trigonal Sn4Zn4Lu3 in P3 by ML-r2SCAN -> largest principal plasma frequency 3.4 eV
tetragonal Ir6FeMn in P4/mmm by ML-r2SCAN -> largest principal plasma frequency 5.4 eV
tetragonal ordered YSe0.8S0.2 in I4/mmm by ML-r2SCAN+rVV10 -> largest principal plasma frequency 5.7 eV
orthorhombic ScSnEr in Cmcm by ML-r2SCAN -> largest principal plasma frequency 2.8 eV
hexagonal Ni10RaAs2P2O in P-6m2 by ML-r2SCAN -> largest principal plasma frequency 3.6 eV
HfPt7S2 in I4/mmm by ML-r2SCAN -> largest principal plasma frequency 3.7 eV
tetragonal Al3MnLaSrAs4 in P-4m2 by ML-r2SCAN -> largest principal plasma frequency 2.1 eV
tetragonal InCoMn2 in P4mm by ML-r2SCAN -> largest principal plasma frequency 3.8 eV
monoclinic In3RhY2 in Cm by ML-r2SCAN -> largest principal plasma frequency 3.9 eV
triclinic Lu4InAu8 in P-1 by ML-r2SCAN -> largest principal plasma frequency 4.3 eV
monoclinic Cu4Al10Mn3TiEr in C2/m by ML-r2SCAN -> largest principal plasma frequency 2.7 eV
tetragonal Ba3Zn2Ge2Rh2Pb4 in P42/mnm by ML-r2SCAN -> largest principal plasma frequency 3.2 eV